- Ti3Pt5 on an InGaP2(001) substrate: ML-r²SCAN interface energy 0.7 J/m²
- interface of β-Ga0.5Al1.5O3 with β-AlGaO3 grown on β-Al0.75In0.25GaO3(001): an ML model of a dielectric-dependent hybrid with spin–orbit coupling (remark: this method failed a lab check) electron barrier from the first layer into the second -0.4 eV
- monolayer SnSe2 on TaC(100): ML-r2SCAN+rVV10 unrelaxed work of separation 1.2 J/m²
- Na3Tl3V3SbS10 (R-3c): ML-r2SCAN+U and HSE06 static dielectric constant 20
- Mg5Al3Tc (Im-3m): ML-r²SCAN bulk modulus 64 GPa
- PtO (Pmmn): ML-r2SCAN, quasi-harmonic to first order mean linear thermal expansion at 300 K by r2SCAN 4 10⁻⁶/K
- UAsO5 (Pbcm), at 300 kelvin: ML-r2SCAN+U isotopically pure lattice thermal conductivity 5 W/(m K)
- (0001)-oriented Ba6IrO surface (P-31m): ML-r²SCAN adsorption energy of F by r2SCAN -3.0 eV
- La4MoPb9O4 (Cmcm): ML-r²SCAN estimated band gap 0.0 eV
- NiSbMo4IrS9 (P6_3mc), nickel monovacancy (VNi), optimal growth conditions for forming the defect: ML-r2SCAN with HSE06 band edges (remark: further charges may be stable) formation energy with Fermi level in mid gap 0.3 eV
- (100)-oriented RhCdGa surface (Pnma): ML-r²SCAN adsorption energy of O by r2SCAN 0.7 eV
- VRuAs (F-43m), oxygen atom occupying an arsenic lattice site (O_As), optimal growth conditions for forming the defect: ML-r2SCAN with HSE06 band edges (remark: further charges may be stable) formation energy with Fermi level in mid gap 5.4 eV
- Mg6Ni18Ge11 (Immm): ML-r2SCAN, quasi-harmonic to first order mean linear thermal expansion at 300 K by r2SCAN 14 10⁻⁶/K
- Ti2Ni9Ir (P4/mmm): ML-r²SCAN estimated band gap 0.0 eV
- (310)-oriented YBiAl2O6 surface (Pmn2_1), from the bulk band edges: ML-r2SCAN+U ionization energy 6.4 eV
- TiNbZnSn (R3), Ti and Sn on each other's sites, charge: 0: ML-r²SCAN energy to exchange two nearby atoms 1.0 eV